{"formula": "Sn(100) on MgTiO3(10−14) (ilmenite structure)", "xc": "ML-r²SCAN+rVV10", "remark": "this method failed a lab check", "interfacial work of separation [J/m2]": 0.50}
{"formula": "W(110) bonded to MgO(001) (rock salt type)", "xc": "ML-r²SCAN+rVV10", "remark": "this method failed a lab check", "interfacial work of separation [J/m2]": 0.91}
{"formula": "Cd(0001) bonded to KCl(001) (rock salt type)", "xc": "ML-r²SCAN+rVV10", "remark": "this method failed a lab check", "interfacial work of separation [J/m2]": 0.27}
{"formula": "Ag(111) bonded to TeO2(100) (paratellurite type)", "xc": "ML-r²SCAN+rVV10", "remark": "this method failed a lab check", "interfacial work of separation [J/m2]": 0.41}
{"formula": "Co(0001) bonded to Ta2B(101) (CuAl2 type)", "xc": "ML-r²SCAN+rVV10", "remark": "this method failed a lab check", "interfacial work of separation [J/m2]": 4.61}
{"formula": "Ir(111) bonded to Ti-terminated Ti5Si3(10−11) (Mn5Si3 type)", "xc": "ML-r²SCAN+rVV10", "remark": "this method failed a lab check", "interfacial work of separation [J/m2]": 5.19}
{"formula": "Al3Sc(111) bonded to Ni2Si(100) (Co2Si type)", "xc": "ML-r²SCAN+rVV10", "remark": "this method failed a lab check", "interfacial work of separation [J/m2]": 3.25}
{"formula": "Ru(0001) bonded to Nb2C(01−12) (anti-CdI2 type)", "xc": "ML-r²SCAN+rVV10", "remark": "this method failed a lab check", "interfacial work of separation [J/m2]": 4.25}
{"formula": "Ni(111) on YAlO3(001) (orthorhombic perovskite structure)", "xc": "ML-r²SCAN+rVV10", "remark": "this method failed a lab check", "interfacial work of separation [J/m2]": 1.63}
{"formula": "Sr(001) bonded to ZnF2(110) (rutile type)", "xc": "ML-r²SCAN+rVV10", "remark": "this method failed a lab check", "interfacial work of separation [J/m2]": 1.78}
{"formula": "Ca(111) bonded to LiTaO3(10−10) (lithium niobate type)", "xc": "ML-r²SCAN+rVV10", "remark": "this method failed a lab check", "interfacial work of separation [J/m2]": 1.58}
{"formula": "Pd(111) bonded to VB(101) (CrB type)", "xc": "ML-r²SCAN+rVV10", "remark": "this method failed a lab check", "interfacial work of separation [J/m2]": 4.32}